Estimates, from a fitted model

# ML-estimated band gap [eV]
Cd0.92Hg0.08Mn7S12 1.56
In0.2Ga0.8As0.89P0.11 1.33
LiNdO2 5.08
Na6P4Ca3O16 6.86
KTi2Cl7 2.52
Al10Cd8Cr12O41 2.99
Sn2Sb2Te5 0.45
In0.9As0.1Se 1.18
Cd2NCl0.1F0.9 2.50
Ca2SmNbO6 3.93
LaCrNb3Al3O15 3.03
Y0.98La0.02O1.4H0.2 4.99
Ag3SeH 0.99
CdCu2SiSe4 1.93
KHo(SeO3)2 4.91
ZnS0.5Te0.5 2.54
BaS0.85Se0.15 3.51
La2CoIrS6 0.65
K2Na3Sb3S7 2.17
ordered Al0.5Ga0.5CuS2 2.90
ZnAg2Se2 1.13
VLi3S4 2.18
Ba2SiS2O2 [P2_1/m] 4.58
TlCl0.3I0.7O3 3.47